All values below are estimates from a machine-learned model of what the named method would give, not calculations or measurements. Some random noise has been added.

At the surrogate r2SCAN level, the best-site segregation energy (interface minus semiconductor interior) for O at an interstitial site where Nb meets Ge(111) (remark: an idealized interface) is -1.5 eV.
The surrogate r2SCAN value of the bulk-to-interface transfer energy (dopant energy at the best interface site minus that in the semiconductor) for Bi on a host lattice site where TaAl3 (relaxed from COD 4312726) meets Si(001) (remark: an idealized interface) is -0.52 eV.
If you need the segregation energy (minimum dopant energy over interface sites minus its energy within the semiconductor) for Ta at an interstitial site at the interface between Al and Si(110) (remark: an idealized interface), surrogate r2SCAN gives -2.3 eV.
Based on surrogate r2SCAN, the segregation energy (negative when the best interface site is more stable than a site inside the semiconductor) for a single Ga atom replacing Ge at the Ge(001) face beneath a layer of Pt2Ga3 (remark: an idealized interface) is estimated at -0.41 eV.
For Ga occupying one Si site in the interfacial region of Pt3Pb/Si(001) (remark: an idealized interface), we find the surrogate r2SCAN segregation energy per dopant atom to be -0.7 eV.
